a-SiO₂/a-HfO₂ heterostructure with a ternary oxide interlayer of 50 cation% Mg and 50 cation% Tm / ML-DFT-r2SCAN (remark: a learned potential made the glass; this method failed a lab check; the HfO2 is largely crystalline) / change in threshold voltage -0.29 V
Zr₃SiO₈ (space group I4̄2m, No. 121), Nb-for-Zr substitution / ML-r²SCAN with HSE06 band edges (remark: further charges may be stable) / (+/0) donor level above the valence band 3.9 eV
CaRhSi (space group C2/m, No. 12) / ML-DFT-r2SCAN / bulk modulus B0 77 GPa
CaPd4Au8 (space group I4/mmm) / ML-DFT-r2SCAN / shear modulus μ 33 GPa
ZnMgTe (Zn content 62.5%)/MgSTe (Te content 37.5%) interface (substrate: InP(001)) / ML-HSE06+SOC (remark: this method failed a lab check) / VBO (first layer relative to the second layer) 0.8 eV
Be gate electrode on ZrO₂, with 4.5 O/nm² at the interface / ML-DFT-r2SCAN (remark: a learned potential made the glass) / unrelaxed Wad 3.5 J/m²
KIn₂Ag₉Rh₂ (space group Pnma, No. 62) / ML-DFT-r2SCAN / bulk modulus B0 80 GPa
In₀.₅Al₀.₅As₀.₉₃₇₅Sb₀.₀₆₂₅/InGaSb (In content 31.25%) interface (substrate: ZnS₀.₅Se₀.₅(001)) / ML-HSE06+SOC (remark: this method failed a lab check) / VBO (first layer relative to the second layer) -1.3 eV
La0.5Bi0.5Al0.75Sc0.25O3/KTa0.75Sb0.25O3 on Ba0.5Pb0.5TiO3(001) / an ML model of a dielectric-dependent hybrid+SOC (remark: this method failed a lab check) / CBO (second layer relative to the first layer) -0.8 eV
melt-quenched amorphous La₂O₃/Sc₂O₃-doped HfO₂ (10.2 mol% La₂O₃ and 9.6 mol% Sc₂O₃) / ML-DFT-r2SCAN (remark: a learned potential made the glass) / dielectric constant κ (static) 20
Fm-3m Au(111) on Fm-3m CaTe(100) / ML-r²SCAN+rVV10 (remark: this method failed a lab check) / work per unit area to separate the interface into two free surfaces 1.0 J/m²
BaSrMgSi₂O₇ (space group P2₁, No. 4) / ML-G0W0 with spin-orbit coupling / estimated E_gap 7.7 eV